These calculated values have been blurred a little, so none is exact

| Compound | Space group | System | Theory | Remark | Result |
|---|---|---|---|---|---|
| monoclinic HfO2 | P21/c | single Mg atom replacing Hf next to In occupying one Hf site | approximate HSE06 | the host may rearrange around In_Hf–Mg_Hf(+1); the host may rearrange around Mg_Hf(+1) | charge-conserving binding energy for In_Hf(0) + Mg_Hf(+1) → In_Hf–Mg_Hf(+1) 0.65 eV |
| 4H-SiC | - | C replacing a Si atom next to an extra, interstitial N atom | approximate HSE06 | C_Si–N_i(+1) can rearrange into a lower defect; the host may rearrange around C_Si–N_i(+1); C_Si–N_i(0) can rearrange into a lower defect; C_Si–N_i can rearrange into a lower defect | E_C − ε(+1/0) 1.89 eV |
| diamond cubic Si | - | In_Si-V_Si pair | approximate HSE06 | - | -1/-2 thermodynamic level below the CBM -0.18 eV |
| zinc-blende InP | - | complex of a H atom at an interstitial site and a H interstitial | approximate HSE06 | - | binding energy (positive if they attract) (between neutral defects) 1.64 eV |
| α-Al2O3 | R-3c | C on the O site paired with C on the O site | approximate HSE06 | C_O–C_O(-4) may not be converged; a level of C_O–C_O may be missing | complex binding energy for total charge -4 0.01 eV |
| In0.5Ga0.5As, with In and Ga in alternate (001) planes (the real alloy is mostly random) | - | Te occupying one As site paired with Te substituting for As at nearest-neighbour distance | approximate HSE06 | - | binding energy when E_F lies at the conduction band's bottom 0.13 eV |
| diamond (C) | - | substitutional As on the C sublattice next to an extra, interstitial H atom | approximate HSE06 | - | association energy for As_C(+1) + H_i(-1) → As_C–H_i(0) 1.34 eV |
| hexagonal GaN | - | B on Ga's site next to Mg on Ga's site | approximate HSE06 | - | binding energy (positive if they attract) (B_Ga(0) + Mg_Ga(0) → B_Ga–Mg_Ga(0)) 0.71 eV |
| YOF | R-3m | H migration by the interstitial mechanism, rhombohedral, charge -1 | approximate r2SCAN | - | activation energy for migration (in all three dimensions) 1.45 eV |
| HfZrO4 | Pc | Sc_Hf-Y_Hf complex, an ordered alloy | approximate HSE06 | - | binding energy evaluated at the conduction band's bottom -0.4 eV |
| wurtzite AlN | - | first-neighbour pair formed by Sc on the Al sublattice and a single Hf atom replacing Al | approximate HSE06 | - | binding energy when E_F lies at mid-gap 0.02 eV |
| GaSb | - | N_int, q = 0, zinc-blende, unpaired electrons: 1 | approximate r2SCAN | The search reached its limit of time before it had tried every likely hop, so a lower path is likelier than usual; The final single points moved r2SCAN's barrier by +0.23 eV, so it depends on the k-points, or on which electronic state a run finds | migration barrier (in all three dimensions) 0.8 eV |
| tetragonal SrTiO3 | - | fluorine at an oxygen site paired with sodium on the strontium site | approximate HSE06 | sensitive to the host's soft mode; the perfect host can distort, which the reference lacks | pair binding energy for a Fermi level at the host's own trapped hole's level -0.09 eV |
| β-Ga2O3 | C2/m | nearest-neighbor pair of calcium replacing a gallium atom and aluminum replacing a gallium atom | approximate HSE06 | - | energy of the 0/-1 transition above the valence band top 0.82 eV |
| zinc-blende GaAs | - | vacancy left by a missing As atom paired with a single Be atom replacing Ga at nearest-neighbour distance | approximate HSE06 | v_As can rearrange into a lower defect | binding energy (positive if they attract) (Be_Ga(-1) + v_As(+1) → Be_Ga–v_As(0)) 0.51 eV |
| LaAlO3 | - | Ag on interstitial sites [+2], rhombohedral, unpaired electrons: 1 | approximate r2SCAN | - | long-range migration barrier (in all three dimensions) 1.31 eV |